Ca2NbO3N (Cmc21) by ML-r2SCAN+rVV10, quasi-harmonic to first order → direction-averaged linear expansion coefficient α_L(300 K) computed with the r2SCAN functional 8 ppm/°C
CoNb3B8 (P6/mmm) by ML-r2SCAN, quasi-harmonic to first order → direction-averaged linear expansion coefficient α_L(300 K) computed with the r2SCAN functional 6 ppm/°C
Mg₄B₆O₁₃ (I4̄3m) by ML-r2SCAN, quasi-harmonic to first order → direction-averaged linear expansion coefficient α_L(300 K) computed with the r2SCAN functional 3 ppm/°C
V₈Mn (I4/mmm) by ML-r2SCAN, quasi-harmonic to first order → direction-averaged linear expansion coefficient α_L(300 K) computed with the r2SCAN functional 9 ppm/°C
CdAs₂ (P4₃2₁2) by ML-r2SCAN, quasi-harmonic to first order → direction-averaged linear expansion coefficient α_L(300 K) computed with the r2SCAN functional 7 ppm/°C
BeBO₃ (P2₁/c) by ML-r2SCAN, quasi-harmonic to first order → direction-averaged linear expansion coefficient α_L(300 K) computed with the r2SCAN functional 1 ppm/°C
Na₃Ga₃Ge₃C (P4̄m2) by ML-r2SCAN → average linear thermal expansion coefficient at 300 K 17 ppm/°C
Y₆Al₃O (Cmc2₁) by ML-r2SCAN → average linear thermal expansion coefficient at 300 K 11 ppm/°C
In5CoPt2Au8 (P3) by ML-r2SCAN, quasi-harmonic to first order → direction-averaged linear expansion coefficient α_L(300 K) computed with the r2SCAN functional 16 ppm/°C
Th₂AlC₂ (I4/mmm) by ML-r2SCAN → average linear thermal expansion coefficient at 300 K 7 ppm/°C
Re3Si2 (P-3m1) by ML-r2SCAN, quasi-harmonic to first order → direction-averaged linear expansion coefficient α_L(300 K) computed with the r2SCAN functional 5 ppm/°C
TlCuMnS₃ (P2₁/m) by ML-r2SCAN, quasi-harmonic to first order → direction-averaged linear expansion coefficient α_L(300 K) computed with the r2SCAN functional 20 ppm/°C
Sr₂Ga (P6̄m2) by ML-r2SCAN → average linear thermal expansion coefficient at 300 K 19 ppm/°C
Lu₃CoMo₃AsO₁₄ (I4/mmm) by ML-r2SCAN+U → average linear thermal expansion coefficient at 300 K 7 ppm/°C
Ti₃WN₆ (P1̄) by ML-r2SCAN → average linear thermal expansion coefficient at 300 K 8 ppm/°C
CaMnO3 (R3m) by ML-r2SCAN → average linear thermal expansion coefficient at 300 K 9 ppm/°C
CaMg4Zn2Te6Se (P-4) by ML-r2SCAN+rVV10 → average linear thermal expansion coefficient at 300 K 5 ppm/°C
YN (Fm3̄m) by ML-r2SCAN, quasi-harmonic to first order → direction-averaged linear expansion coefficient α_L(300 K) computed with the r2SCAN functional 9 ppm/°C
6H-Ba₄Ta₂O₉ (P6₃/m) by ML-r2SCAN → average linear thermal expansion coefficient at 300 K 10 ppm/°C
Cr₅B₃ (I4/mcm) by ML-r2SCAN → average linear thermal expansion coefficient at 300 K 6 ppm/°C
Ta₂Sb (I4/mcm) by ML-r2SCAN → average linear thermal expansion coefficient at 300 K 8 ppm/°C
Y₄Bi₃ (I4̄3d) by ML-r2SCAN, quasi-harmonic to first order → direction-averaged linear expansion coefficient α_L(300 K) computed with the r2SCAN functional 14 ppm/°C
PuUPb₆O₁₂ (Pmn2₁) by ML-r2SCAN → average linear thermal expansion coefficient at 300 K 10 ppm/°C
Y₃Se₄ (I4/mmm) by ML-r2SCAN, quasi-harmonic to first order → direction-averaged linear expansion coefficient α_L(300 K) computed with the r2SCAN functional 11 ppm/°C
As2S3 (Pnma) by ML-r2SCAN+rVV10 → average linear thermal expansion coefficient at 300 K 20 ppm/°C
Ta15AlCo2Si6 (P-6m2) by ML-r2SCAN, quasi-harmonic to first order → direction-averaged linear expansion coefficient α_L(300 K) computed with the r2SCAN functional 6 ppm/°C
SrPt₂Ge₂ (P4₂/mmc) by ML-r2SCAN → average linear thermal expansion coefficient at 300 K 14 ppm/°C
Sr₂AlCu₉ (Pmm2) by ML-r2SCAN → average linear thermal expansion coefficient at 300 K 16 ppm/°C
Gd₃InO (Pm3̄m) by ML-r2SCAN+rVV10, quasi-harmonic to first order → direction-averaged linear expansion coefficient α_L(300 K) computed with the r2SCAN functional 11 ppm/°C
Li₄RuZn₂ (R3̄m) by ML-r2SCAN, quasi-harmonic to first order → direction-averaged linear expansion coefficient α_L(300 K) computed with the r2SCAN functional 27 ppm/°C
LiAs₃O₈ (Cmmm) by ML-r2SCAN → average linear thermal expansion coefficient at 300 K 8 ppm/°C
RhFe3B2 (I-4) by ML-r2SCAN → average linear thermal expansion coefficient at 300 K 9 ppm/°C